Estimated by a model fitted to DFT

Task: estimate the surrogate r2SCAN+rVV10 result for the Cr(110)–TaSi₂(101̄1) (C40 type) interface (remark: this method has passed no lab check, and failed one on pairs that react).
Answer: work of separation (WoS) 4.3 J/m^2

Task: estimate the surrogate r2SCAN+rVV10 result for Im-3m Nb(110) on Imm2 Cu2GeTe3(101).
Answer: work of interfacial separation 2.7 J/m^2

Task: estimate the surrogate r2SCAN+rVV10 result for cubic PdCu₃(110) covered by C15 NdMg₂(100).
Answer: work of interfacial separation 3 J/m^2

Task: estimate the surrogate r2SCAN+rVV10 result for I4/mcm CoSn2(101) on I-42d ZnCN2(110) (remark: this method failed a lab check: work of separation).
Answer: work of interfacial separation 0.5 J/m^2

Task: estimate the surrogate r2SCAN+rVV10 result for P6/mmm TaB2(10-11) on Pnnm PtGe2(010).
Answer: work of interfacial separation 2 J/m^2

Task: estimate the surrogate r2SCAN+rVV10 result for trigonal Co₂AlSi₂(112̄0) covered by fcc Pt(111).
Answer: work of interfacial separation 4 J/m^2

Q: What does surrogate r2SCAN+rVV10 give for Ir(111) on Sr-ended SrSnO3(010) (orthorhombic perovskite structure) (remark: this method failed a lab check: a work of adhesion's change between two substrates)?
A: The work of separation (WoS) is 1 J/m^2.

Q: What does surrogate r2SCAN+rVV10 give for monoclinic MnPS₃(001) covered by monoclinic TaSe₃(101̄) (remark: this method failed a lab check: work of separation)?
A: The work of interfacial separation is 0.2 J/m^2.

Task: estimate the surrogate r2SCAN+rVV10 result for tetragonal ZnGeAs₂(110) covered by tetragonal InGaSb₂(100) [zincblende (110)].
Answer: work of interfacial separation 0.8 J/m^2

Q: What does surrogate r2SCAN+rVV10 give for δ-ZnCl₂(110) covered by tetragonal WSi₂(110) (remark: this method failed a lab check: work of separation)?
A: The work of interfacial separation is 1 J/m^2.

Task: estimate the surrogate r2SCAN+rVV10 result for zircon-type NbBO₄(100) covered by trigonal IrGe₄(0001) (remark: this method failed a lab check: work of separation).
Answer: work of interfacial separation 1 J/m^2

Task: estimate the surrogate r2SCAN+rVV10 result for cubic LaPd₃(111) covered by tetragonal Fe₂B(001).
Answer: work of interfacial separation 2.9 J/m^2